ML-r²SCAN gives Rh<sub>3</sub>Cu in contact with SiO<sub>2</sub> (remark: a learned potential made the glass; this method failed a lab check) an effective work function of 4.53 eV. ML-r²SCAN+U gives the (01-12) surface of Sn<sub>3</sub>NiTa<sub>2</sub>O<sub>9</sub> (P-3m1, #164) a surface energy of 0.68 J/m². ML-HSE06 gives Ti<sub>3</sub>MoN<sub>4</sub> (Pm-3m, #221) a predicted band gap of 0.00 eV. ML-r²SCAN+U gives Sr<sub>2</sub>CoPoO<sub>6</sub> (P2<sub>1</sub>/c, #14) a mean electron effective mass of 0.54 electron masses. ML-HSE06+SOC gives the interface of MgSe with In<sub>0.5625</sub>Ga<sub>0.4375</sub>As<sub>0.75</sub>Sb<sub>0.25</sub> grown on InP(110) (remark: this method failed a lab check) an electron barrier from the first layer into the second of -0.90 eV. ML-r²SCAN predicts that a RuZn<sub>3</sub> contact to diamond (111) has an interface energy of 3.47 J/m². ML-r²SCAN+rVV10 gives C<sub>12</sub>H<sub>30</sub>N<sub>2</sub>O<sub>7</sub> (R3, #146) a mean electron effective mass of 3.1 electron masses. ML-r²SCAN+rVV10 predicts that WSe (R-3m) has a plasma frequency of 1.66 eV.